Rough figures, taken from calculations and perturbed at random.

Property: conduction offset (film less substrate); system: triclinic HfZrO4 (101) [baddeleyite (-101)] with a MgH2 (101) overlayer; approximate r2SCAN+rVV10 with HSE06 band edges value: about 0.73 eV.
Note on P63/mmc WSe2(0001) on Pnma LaBO3(011): conduction offset (film less substrate) with approximate r2SCAN+rVV10 with HSE06 band edges is -4.33 eV.
As for R3m RbIO3(11-20) on R3c BiAlO3(11-20), the conduction offset (film less substrate) with approximate r2SCAN+rVV10 with HSE06 band edges comes out at about -0.65 eV.
For Nb2O5 (100) with a MgAl2O4 (111) overlayer, we find the approximate r2SCAN+rVV10 with HSE06 band edges conduction offset (film less substrate) to be 3.14 eV.
Evaluating the conduction offset (film less substrate) for R-3c Fe2O3(01-12) on P63/mmc MoS2(0001) with approximate r2SCAN+rVV10 with HSE06 band edges gives about 0.81 eV.
The short answer is that the approximate r2SCAN+rVV10 with HSE06 band edges conduction offset (film less substrate) for FeS2 (100) with an AlGa3N4 (010) [wurtzite (11-20)] overlayer is about 1.22 eV.
For zinc-blende BN (100) with a Bi2OS2 (001) overlayer, the conduction offset (film less substrate) at the approximate r2SCAN+rVV10 with HSE06 band edges level of theory is about -4.25 eV.
[approximate r2SCAN+rVV10 with HSE06 band edges] The conduction offset (film less substrate) for Cm AlGa3N4(010) [wurtzite (11-20)] on I4/m XeIF7(001) is about 2.68 eV.
For Li3As (0001) with a ZrSe3 (001) overlayer, approximate r2SCAN+rVV10 with HSE06 band edges gives the conduction offset (film less substrate) as 0.12 eV.
The conduction offset (film less substrate) for monoclinic HfZrO4 (001) [ferroelectric hafnia (100)] with a Bi2Se3 (0001) overlayer, according to approximate r2SCAN+rVV10 with HSE06 band edges, is -2.78 eV.
Our approximate r2SCAN+rVV10 with HSE06 band edges estimate of the conduction offset (film less substrate) for Sr2NI (10-11) with a Sb2S3 (101) overlayer is about -1.7 eV.
Applied to Sr3V2O8 (0001) with a trigonal SiO2 (10-10) overlayer, approximate r2SCAN+rVV10 with HSE06 band edges gives the conduction offset (film less substrate) as 1.74 eV.
The approximate r2SCAN+rVV10 with HSE06 band edges result for the conduction offset (film less substrate) of Fm-3m ZrO2(110) on Cmc21 BaMgF4(010) is about -0.65 eV.
The approximate r2SCAN+rVV10 with HSE06 band edges conduction offset (film less substrate) for I-42d CuBS2(101) on Ia-3 Sc2O3(100) is about -1.33 eV.
